## a-Ga₁₇Ge₈Se₇₅ (at.%)
an ML model of a learned potential results
density: 4.28 g/cm³

## hexagonal AlMgN₃Sr₂ (space group P6₃mc)
ML-r2SCAN results
mean electron effective mass: 0.31 m_e

## triclinic FeInRh₄S₂ (space group P-1), (1-10) surface plane
an ML model of the study of adsorption in HSE06+D4 (starting from r2SCAN's structures) results
adsorption energy of H by HSE06+D4: -0.61 eV

## BPO4 (space group I-4), F on O's site
ML-HSE06 results
remark: further charges may be stable
transition level above valence band (0/-1): 5.66 eV